{"formula": "GaAs0.5Sb0.5/Al0.75Ga0.25As0.625P0.375 on GaAs(001)", "xc": "ML-HSE06 + SOC", "remark": "this method failed a lab check", "valence-band offset (GaAs0.5Sb0.5 minus Al0.75Ga0.25As0.625P0.375) [eV]": 1.22}
{"formula": "CdS/GaP0.4375Sb0.5625 on In0.625Al0.375P(001)", "xc": "ML-HSE06 + SOC", "remark": "this method failed a lab check", "valence-band offset (CdS minus GaP0.4375Sb0.5625) [eV]": -1.74}